A fitted model's guesses for possibly hypothetical materials (not first-principles results)

BaBr2(001) covered by Ti5Si3(10-10); ML-r²SCAN+rVV10 (remark: this method failed a lab check); work of separation per unit area: 0.91 J m-2
La2AgIn3Ir4 in P-4m2; ML-r²SCAN; Drude plasma energy ħΩ_p: 3.24 eV
NaCr3Te3 in P6_3/m, No. 176; ML-HSE06+D3; ΔE_f: -0.49 eV per atom
In31NbTe16Se32 in Cm, No. 8; ML-r²SCAN and r²SCAN+rVV10; ε(0): 10.0
YPd6As4 in P-6m2, No. 187; ML-r²SCAN; Drude plasma energy ħΩ_p: 3.31 eV
La2HfScSnPdS6 in P4/nmm, No. 129; ML-r²SCAN; bulk elastic modulus: 80 GPa
LaNiGaN in P4/nmm, No. 129, (110) surface; ML-r²SCAN; work function φ: 2.99 eV
Lu7InSb21P3O48 in Imma, No. 74, antimony–lutetium anti-site defect pair, charge: 0; ML-r²SCAN+U; E_f (close antisite pair): 0.87 eV
Pb2Sc25UAsZn27 in Cm, No. 8, (001) surface; ML-RPBE; E_ads of OH (RPBE): -1.77 eV
AlSb(100) covered by Na(110); ML-r²SCAN+rVV10 (remark: this method failed a lab check); work of separation per unit area: 1.07 J m-2
NaLi3GeO4 in I4_1/a, No. 88, germanium interstitial (Ge(i)), in the growth that favours it most; ML-r²SCAN with HSE06 band edges (remark: further charges may be stable); defect formation energy at mid-gap: 3.64 eV
P63/mmc Os(0001) on Pm-3m Pd3Sn(111); ML-r²SCAN+rVV10 (remark: this method failed a lab check); work of separation per unit area: 4.10 J m-2
GaCoSnHgO8 in C2, No. 5, (001) surface; ML-RPBE; RPBE ΔE_ads(*H): -1.87 eV
NbN(100)/single-layer SnS contact; ML-r²SCAN+rVV10 with HSE06 band edges (remark: this method failed a lab check); φ_Bn: 0.53 eV
K3Cr3Bi2P6S24 in R-3c, No. 167; ML-r²SCAN+rVV10; estimated band gap: 0.83 eV
amorphous Si–Y–Ti–O (23.6 at.% Si, 8 at.% Y, 3.1 at.% Ti and 65.3 at.% O); ML-r²SCAN+rVV10 (remark: a learned potential made the glass); Young's modulus: 76 GPa
Ca2Sb2O5 in Pnma; ML-HSE; optical dielectric constant: 3.92
ScNbF7 in P321; ML-r²SCAN; m_h*: 24.4 mₑ
BiMnVO5 in P-1, No. 2; ML-r²SCAN+U and HSE06; ε(0): 15.6
Bi(0001) deposited on TaC(001); ML-r²SCAN+rVV10 (remark: this method failed a lab check); interface separation energy: 0.68 J m-2
Ga2GeO4(OH)2 in Pna2_1, No. 33; ML-HSE; estimated band gap: 4.94 eV
NaAg7C4O12 in P-1, No. 2; ML-r²SCAN; optical dielectric constant: 4.05
MgCuRh4Ga2 in P4/mmm, No. 123; ML-r²SCAN; Drude plasma energy ħΩ_p: 5.22 eV
single-layer MoS2 with an amorphous Ga0.9Be0.1O1.45 overlayer; ML-r²SCAN with hybrid band edges (remark: a learned potential made the glass; this method failed a lab check); barrier height for electrons going from the semiconductor to the insulator: 0.38 eV
AlSn4Te7Pb2Se in P-1; ML-HSE; estimated band gap: 0.07 eV
NiAs2Te2 in Ibam, No. 72; ML-HSE; estimated band gap: 0.00 eV
Mg3BeS5 in Imm2, No. 44; ML-optB86b-vdW; ΔE_f: -1.10 eV per atom
HfAg6Sn in R-3m, No. 166, (21-31) surface; an ML model of the study of adsorption in HSE06 (starting from r²SCAN's structures); energy of oxygen adsorption with the Heyd–Scuseria–Ernzerhof (HSE06) functional: -1.15 eV
ReAu3 in Pm-3m, neutral Re vacancy, Re-rich; ML-r²SCAN; defect formation enthalpy ΔH_f: -0.20 eV
Ca5Y2Ga2As2Ir2 in Pnma; ML-r²SCAN (remark: without LO-TO splitting); highest optical phonon frequency at Γ: 256 cm^-1
Nd3Tl9Hg2Pd3Pb8 in I4mm, No. 107; ML-r²SCAN; bulk elastic modulus: 49.2 GPa
Fd-3m LaRu2(110) on I-42d CdSnP2(110); ML-r²SCAN+rVV10 with HSE06 band edges (remark: this method failed a lab check); φ_Bn: 0.32 eV